monoclinic AgIn₃La₃SrZn₂ [C2/m], (001) facet; ML-r²SCAN; work function Φ: 2.69 eV
P4/mmm TiAl(001) on Fm-3m PbSe(100); ML-r2SCAN+rVV10 (remark: this method failed a lab check); separation work: 2.91 J/m^2
CuAs2O6 [P-1], neutral Cu vacancy, Cu-rich; ML-r²SCAN; energy of formation: 4.45 eV
monoclinic Al₉Zn₂ [P2₁/c], (111) facet; ML-r²SCAN; meta-GGA (r2SCAN) adsorption energy for *F: -1.56 eV